Estimated by a model fitted to DFT

According to ML-estimated r2SCAN+rVV10, TaNi$_2$(112) covered by Mo$_3$Ga(100) has an ideal work of separation of 4.86 J/m2.
At the ML-estimated r2SCAN+rVV10 level, AlB$_2$(10-11) covered by ScRh$_3$(100) shows an ideal work of separation of 4.89 J/m2.
At the ML-estimated r2SCAN+rVV10 level, P4/mmm FeNi(100) on Fm-3m CaO(100) (remark: this method failed a lab check: work of separation) shows an ideal work of separation of 1.18 J/m2.
According to ML-estimated r2SCAN+rVV10, Pm-3m NiAl(110) on Fm-3m Pt(100) has an ideal work of separation of 4.69 J/m2.
At the ML-estimated r2SCAN+rVV10 level, InNbO$_4$(110) covered by Cu(100) (remark: this method failed a lab check: work of separation) shows an ideal work of separation of 1.41 J/m2.
At the ML-estimated r2SCAN+rVV10 level, Ba$_2$Nb$_5$O$_9$(001) covered by Re(10-10) shows an ideal work of separation of 1.98 J/m2.
At the ML-estimated r2SCAN+rVV10 level, Ti$_2$GaN(10-10) covered by RuO$_2$(100) shows an ideal work of separation of 2.87 J/m2.
According to ML-estimated r2SCAN+rVV10, Li$_3$P(10-10) covered by Nb(110) (remark: this method failed a lab check: work of separation) has an ideal work of separation of 1.34 J/m2.
At the ML-estimated r2SCAN+rVV10 level, As$_2$O$_5$(101) covered by PdCoO$_2$(0001) (remark: this method failed a lab check: work of separation) shows an ideal work of separation of 2.45 J/m2.
According to ML-estimated r2SCAN+rVV10, Ba$_2$ZnAs$_2$(010) covered by Ca$_4$Bi$_2$O(001) has an ideal work of separation of 0.88 J/m2.
According to ML-estimated r2SCAN+rVV10, P6/mmm ScB2(10-11) on Cmcm Nb2B3(010) has an ideal work of separation of 3.42 J/m2.
According to ML-estimated r2SCAN+rVV10, Pm-3m CuAu3(110) on Im-3m Cs(110) has an ideal work of separation of 1.24 J/m2.
At the ML-estimated r2SCAN+rVV10 level, CdSnAs$_2$(100) covered by TaB$_2$(10-12) (remark: this method failed a lab check: work of separation) shows an ideal work of separation of 2.05 J/m2.
According to ML-estimated r2SCAN+rVV10, TaS$_2$(0001) covered by Pd$_{13}$Te$_3$(100) has an ideal work of separation of 1.43 J/m2.
At the ML-estimated r2SCAN+rVV10 level, As$_2$S$_3$(010) covered by cubic CuI(110) shows an ideal work of separation of 0.33 J/m2.
At the ML-estimated r2SCAN+rVV10 level, BaNiF$_6$(10-10) covered by FeNi(001) (remark: this method failed a lab check: work of separation) shows an ideal work of separation of 2.23 J/m2.
At the ML-estimated r2SCAN+rVV10 level, Pm-3m YPd3(100) on Fm-3m VN(100) shows an ideal work of separation of 2.45 J/m2.
At the ML-estimated r2SCAN+rVV10 level, Ag(111) covered by NiTe$_2$(0001) shows an ideal work of separation of 1.21 J/m2.
At the ML-estimated r2SCAN+rVV10 level, Ta$_2$N(0001) covered by TiIr$_3$(111) shows an ideal work of separation of 6.23 J/m2.
According to ML-estimated r2SCAN+rVV10, P4/mmm TaRu(101) on Fm-3m HfO2(111) (remark: this method failed a lab check: work of separation) has an ideal work of separation of 2.17 J/m2.
According to ML-estimated r2SCAN+rVV10, CaIr$_2$P$_2$(10-10) covered by Li$_2$AgSb(110) has an ideal work of separation of 1.46 J/m2.
At the ML-estimated r2SCAN+rVV10 level, Pd$_7$Se$_4$(010) covered by Nb(110) shows an ideal work of separation of 3.77 J/m2.
At the ML-estimated r2SCAN+rVV10 level, P-3m1 ZrS2(0001) on P-4m2 InGaSb2(100) [zincblende (110)] shows an ideal work of separation of 0.27 J/m2.
At the ML-estimated r2SCAN+rVV10 level, Ti$_8$Se$_3$(001) covered by Ca(110) shows an ideal work of separation of 1.68 J/m2.